These calculated values have been blurred a little, so none is exact

Compound & Symmetry & Case & Method & Remark & Result \\
\hline
CdTe & - & phosphorus incorporated on the tellurium sublattice paired with a cadmium vacancy defect (P_Te–v_Cd) & approximate HSE06 hybrid DFT & P_Te–v_Cd(+3) can rearrange into a lower defect; the host may rearrange around P_Te–v_Cd(+1); P_Te–v_Cd can rearrange into a lower defect & transition level above valence band (+3/+1) 0.32 eV \\
monoclinic O2Zr & #14 & yttrium incorporated on the zirconium sublattice paired with yttrium incorporated on the zirconium sublattice (Y_Zr–Y_Zr) & approximate HSE06 hybrid DFT & the host may rearrange around Y_Zr–Y_Zr(+1); the host may rearrange around Y_Zr(+1) & binding energy (positive if they attract) (Y_Zr(0) + Y_Zr(+1) → Y_Zr–Y_Zr(+1)) 1.23 eV \\
GaN & - & carbon incorporated on the nitrogen sublattice paired with scandium incorporated on the gallium sublattice (C_N–Sc_Ga) & approximate HSE06 hybrid DFT & the host may rearrange around C_N(+3) & binding energy (positive if they attract) (C_N(+3) + Sc_Ga(0) → C_N–Sc_Ga(+3)) 0.89 eV \\
β-N4Si3 & #176 & germanium incorporated on the silicon sublattice paired with a hydrogen interstitial defect (Ge_Si–H_i) & approximate HSE06 hybrid DFT & some electrons of Ge_Si–H_i(-3) may be the host's own & binding energy (positive if they attract) (Ge_Si(-2) + H_i(-1) → Ge_Si–H_i(-3)) -0.97 eV \\
MoS2 & P63/mmc & Hf migration by the interstitial mechanism, bulk 2H, charge 0 & approximate HSE06 hybrid DFT & In r2SCAN a form with the displaced host atom further from the guest, or the host further rearranged, lies up to 0.3 eV below the lowest compact form; If the spin changes on the way, to 2 unpaired electrons, the barrier in r2SCAN could be as low as 1.14 eV & migration barrier (within the (0 0 1) plane) 2.07 eV \\
BN & #216 & carbon incorporated on the boron sublattice paired with magnesium incorporated on the boron sublattice (C_B–Mg_B) & approximate HSE06 hybrid DFT & - & binding energy (positive if they attract) (C_B(-1) + Mg_B(-1) → C_B–Mg_B(-2)) 0.07 eV \\
ordered Hf0.5Zr0.5O2 & #7 & lanthanum incorporated on the zirconium sublattice paired with tantalum incorporated on the hafnium sublattice (La_Zr–Ta_Hf), ordered alloy phase & approximate HSE06 hybrid DFT & - & transition level below conduction band (0/-1) 0.6 eV \\
WC-type NTa & #187 & diffusion of tantalum-site nickel via tantalum vacancies & approximate r2SCAN meta-GGA & - & migration barrier (within the (0 0 1) plane) 2.65 eV \\